# Values estimated by a neural network

crystal; symmetry; system; theory; remark; result
Ti6Ni2O; I4/mmm; -; ML-DFT-r2SCAN; -; plasma frequency 2.48 eV
Ba2CO3; P-6m2; -; ML-r2SCAN+U; -; energy of formation -2.41 eV per atom
Cd6InO8(100) surface; Fm-3m; -; ML-DFT-r2SCAN; -; surface energy 0.74 J/m²
β-In0.5Al1.5O3/β-Al0.25In0.5Ga1.25O3, strained to β-Ga2O3 (010); -; -; an ML model of a dielectric-dependent hybrid + spin-orbit coupling; this method failed a lab check; hole barrier from the first layer into the second -0.37 eV
amorphous GaOxNy (N/(N+O) = 0.45); -; -; ML-r2SCAN+rVV10; a learned potential made the glass; formation energy -1.30 eV/atom
Ni2YCl7; Immm; -; ML-PBE0; -; energy of formation -1.62 eV per atom
NbTe3; Cmcm; -; ML-optB86b-vdW; -; estimated band gap 0.00 eV
Bi2O3(−101)/Co(0001) interface; -; -; ML-r2SCAN+rVV10 with HSE06 band edges; -; electron barrier 1.40 eV
CaCuMgVSe4; R3m; -; ML-DFT-r2SCAN; -; estimated band gap 0.00 eV
Cu3Au-type VIr3(100) on a B2 PrHg(110) substrate; -; -; ML-r2SCAN+rVV10; this method failed a lab check; work of separation 3.70 J/m²
Bi; Cmce; dilute S solute; ML-r2SCAN+rVV10; -; heat of solution from its element 0.03 eV
Al0.5Ga0.5As0.3125P0.6875/Al0.4375Ga0.5625As0.4375P0.5625, strained to GaAs (001); -; -; ML-HSE06 + spin-orbit coupling; this method failed a lab check; electron barrier from the first layer into the second 0.08 eV
SrCu2AlSi; Imm2; -; ML-DFT-r2SCAN; -; estimated band gap 0.00 eV
In0.5Al0.125Ga0.375P/In0.625Ga0.375As0.25P0.75, strained to InP (110); -; -; ML-HSE06 + spin-orbit coupling; this method failed a lab check; hole barrier from the first layer into the second -0.12 eV
ordered MgTe0.75Se0.25; R3m; Br_Se; ML-DFT-HSE06; further charges may be stable; transition level above valence band (+1/0) 2.84 eV
amorphous Cu60W23La12Si5 oxynitride with 20% N; -; -; ML-r2SCAN+rVV10; a learned potential made the glass; density 6.13 g/cm³